Within ML-DFT-r2SCAN, hexagonal YFeNi₃Sn₃ in P6₃/mmc, No. 194 is found to have a mean linear thermal expansion at 300 K of 13.6 ppm/K.
hexagonal CaAu₆P₃As in P6̄m2, No. 187 was studied in ML-r2SCAN, quasi-harmonic to first order, where its mean linear thermal expansion at 300 K by r2SCAN equals 15.9 10⁻⁶/K.
monoclinic Li₃BaHoO₄ in Pc, No. 7 was studied in ML-DFT-r2SCAN, where its mean linear thermal expansion at 300 K equals 14.4 ppm/K.
Within ML-DFT-r2SCAN, Ag3BiCd2O6 in C2/m is found to have a mean linear thermal expansion at 300 K of 6.7 ppm/K.
Nb₂CP MAX phase was studied in ML-r2SCAN, quasi-harmonic to first order, where its mean linear thermal expansion at 300 K by r2SCAN equals 6.1 10⁻⁶/K.
cubic Co₃Al in Fm3̄m, No. 225 was studied in ML-r2SCAN, quasi-harmonic to first order, where its mean linear thermal expansion at 300 K by r2SCAN equals 10.5 10⁻⁶/K.
Ba2PdBi6 in P-3m1 was studied in ML-DFT-r2SCAN, where its mean linear thermal expansion at 300 K equals 19.7 ppm/K.
Al2GeP2C4 in P1 was studied in ML-DFT-r2SCAN, where its mean linear thermal expansion at 300 K equals 3.4 ppm/K.
Within ML-DFT-r2SCAN, C10H5BrO3 in P-1 is found to have a mean linear thermal expansion at 300 K of 19.2 ppm/K.
Within ML-r2SCAN+rVV10, orthorhombic TaV₂B in Cmcm, No. 63 is found to have a mean linear thermal expansion at 300 K of 5.6 ppm/K.
Within ML-r2SCAN, quasi-harmonic to first order, cubic ordered RuGe₀.₅Si₀.₅ in Fm3̄m, No. 225 is found to have a mean linear thermal expansion at 300 K by r2SCAN of 9.9 10⁻⁶/K.
Within ML-r2SCAN, quasi-harmonic to first order, Ti6Co5 in Ibam is found to have a mean linear thermal expansion at 300 K by r2SCAN of 8.3 10⁻⁶/K.
Within ML-r2SCAN, quasi-harmonic to first order, orthorhombic Sc₂Be₃Zn₃N₆ in Pnma, No. 62 is found to have a mean linear thermal expansion at 300 K by r2SCAN of 9.1 10⁻⁶/K.
tetragonal Ca₅GaCoMo₄Ir₅ in P4/mmm, No. 123 was studied in ML-r2SCAN, quasi-harmonic to first order, where its mean linear thermal expansion at 300 K by r2SCAN equals 9.3 10⁻⁶/K.
Within ML-DFT-r2SCAN, BaRuPoO6 in P1 is found to have a mean linear thermal expansion at 300 K of 8.0 ppm/K.
monoclinic Hf₂Mg₂IrRh₆ in Cm, No. 8 was studied in ML-DFT-r2SCAN, where its mean linear thermal expansion at 300 K equals 8.8 ppm/K.
Within ML-DFT-r2SCAN, tetragonal BaFe₄O₆ in P4/mmm, No. 123 is found to have a mean linear thermal expansion at 300 K of 11.2 ppm/K.
Within ML-r2SCAN, quasi-harmonic to first order, orthorhombic YSbO₄ in Pna2₁, No. 33 is found to have a mean linear thermal expansion at 300 K by r2SCAN of 5.8 10⁻⁶/K.
Within ML-r2SCAN+rVV10, quasi-harmonic to first order, tetragonal GaAgP₄SeS₁₁ in I4̄2m, No. 121 is found to have a mean linear thermal expansion at 300 K by r2SCAN of 15.7 10⁻⁶/K.
Within ML-DFT-r2SCAN, tetragonal Ti₄Sb₂O in I4/mmm, No. 139 is found to have a mean linear thermal expansion at 300 K of 10.8 ppm/K.
Within ML-r2SCAN, quasi-harmonic to first order, orthorhombic ScVMoB₆ in Pmma, No. 51 is found to have a mean linear thermal expansion at 300 K by r2SCAN of 5.5 10⁻⁶/K.
orthorhombic ordered Hf₀.₅Ti₀.₅O₂ in Pnc2, No. 30 was studied in ML-DFT-r2SCAN, where its mean linear thermal expansion at 300 K equals 6.2 ppm/K.
monoclinic Zn₃Cd₂Hg₃Se₈ in C2/m, No. 12 was studied in ML-DFT-r2SCAN, where its mean linear thermal expansion at 300 K equals 6.0 ppm/K.
cubic Co₂NiGa in Fm3̄m, No. 225 was studied in ML-r2SCAN, quasi-harmonic to first order, where its mean linear thermal expansion at 300 K by r2SCAN equals 11.8 10⁻⁶/K.